# Properties predicted by machine learning for known or invented materials (not calculations)

ML-r2SCAN run on MgIn5S8 (R-3m), Mg–In antisite pair, charge: 0 finished: energy cost of swapping two nearby atoms = -0.40 eV
ML-HSE06 with spin–orbit coupling run on interface of HgSe with MgS grown on Ge(001) (remark: this method failed a lab check) finished: valence band discontinuity ΔE_v (positive if higher in HgSe) = 2.00 eV
ML-r2SCAN run on V4RhCd (F-43m) finished: G-modulus = 71 GPa
ML-r2SCAN run on InSiO3 (C2/c), (010) surface finished: VBM depth below vacuum = 6.22 eV
ML-r2SCAN run on Dy2PbN (Pm) finished: G-modulus = 45.9 GPa
ML-r²SCAN with HSE06 band edges run on C16H18O2 (C2/c), Cl substituting for O (Cl_O), growth conditions most conducive to defect formation (remark: further charges may be stable) finished: formation energy with the Fermi level at midgap = 1.58 eV
ML-r²SCAN+rVV10 with HSE06 band edges run on Ba2CaAl2P4 (C2/m), S substituting for P (S_P), growth conditions most conducive to defect formation (remark: further charges may be stable) finished: formation energy with the Fermi level at midgap = 0.14 eV
ML-r2SCAN run on LaAlGe3 (R3m) finished: ħω_p = 2.91 eV
ML-r²SCAN+rVV10 run on BL NiHBr (remark: this method failed a lab check) finished: work of separation = 0.246 J/m^2
ML-r2SCAN run on NiWAs (P-62m) finished: formation energy = 0.00 eV/atom
ML-r²SCAN+rVV10 run on a-Al19.4La13.6Zr5.8O61.2 (remark: a learned potential made the glass) finished: elastic modulus = 105 GPa
ML-HSE06 with spin–orbit coupling run on Zn0.625Mg0.375S0.9375Te0.0625/Al0.5Ga0.5As on In0.6875Al0.3125P(001) (remark: this method failed a lab check) finished: valence band discontinuity ΔE_v (positive if higher in Zn0.625Mg0.375S0.9375Te0.0625) = -1.11 eV
ML-r²SCAN+rVV10 run on BL Nb2AgSe4 (remark: this method failed a lab check) finished: work of separation = 0.413 J/m^2
ML-r²SCAN+rVV10 run on ordered CdGe0.5Si0.5As2 (I-4), Ge–Si antisite pair, charge: 0 finished: energy cost of swapping two nearby atoms = 0.02 eV
ML-r²SCAN+rVV10 run on Rb6Na3YBi2Br18 (P4) finished: electron band mass = 1.19 m0
ML-HSE06 run on Ba2Mg(BSe3)2 (R-3m) finished: predicted E_gap = 2.35 eV
ML-r2SCAN run on Na2ZrO3(110) surface (C2/c) finished: VBM depth below vacuum = 4.70 eV
ML-r²SCAN+rVV10 with HSE06 band edges run on Re(0001)–Ca-terminated CaTiO3(010) interface finished: Schottky barrier to the conduction band = 0.72 eV
ML-HSE06 run on Zn2ZrSe4 (I-42m) finished: high-frequency dielectric constant = 6.13
ML-r²SCAN+rVV10 with HSE06 band edges run on rhombohedral TlBiTe2(10-14)/rhombohedral CaCN2(01-12) interface finished: valence band discontinuity ΔE_v (positive if higher in TlBiTe2) = 1.24 eV
ML-r²SCAN+rVV10 with HSE06 band edges run on 1L PdS2/Re(0001) (remark: this method failed a lab check) finished: Schottky barrier to the conduction band = 0.92 eV
ML-r²SCAN+rVV10 with HSE06 band edges run on cubic Si(110)/orthorhombic FeP2(101) interface finished: valence band discontinuity ΔE_v (positive if higher in Si) = 0.30 eV
ML-r2SCAN run on Tc3Cu/a-HfO2 interface, with 2 O/nm² at the interface (remark: a learned potential made the glass) finished: unrelaxed interfacial separation energy per unit area = 2.47 J/m^2
ML-r²SCAN+rVV10 run on O9H6IN (Pbca) finished: hole effective mass = 22.3 m0
ML-r2SCAN run on CuSc3O5(100) surface (Pmn21), from the bulk band edges finished: VBM depth below vacuum = 4.55 eV
ML-r²SCAN, quasi-harmonic to first order run on BaAg3Al2 (Cmcm) finished: direction-averaged linear expansion coefficient α_L(300 K) computed with the r2SCAN functional = 17.1 ppm/°C
ML-r²SCAN+rVV10 with HSE06 band edges run on CuAu(101)–KTaO3(110) interface finished: Schottky barrier to the conduction band = -0.17 eV
ML-r2SCAN run on KNa2PO4 (P21/c) (remark: without LO-TO splitting) finished: highest phonon wavenumber at q = 0 (without LO–TO splitting) = 1086 1/cm
ML-r²SCAN with hybrid band edges run on amorphous Ga0.6Dy0.4O1.09N0.27 on 4H-SiC (remark: a learned potential made the glass; this method failed a lab check; 4f levels left out) finished: conduction band offset (barrier for electrons) = -0.53 eV
ML-r2SCAN run on Ac4Dy2Al2Tl (Pm-3n) finished: formation energy = -0.26 eV/atom
ML-r²SCAN+rVV10 with HSE06 band edges run on Zn(0001)–SnO2-terminated BaSnO3(001) interface finished: Schottky barrier to the conduction band = -0.11 eV
ML-r2SCAN run on La2YScO6 (P21/c) finished: predicted E_gap = 4.81 eV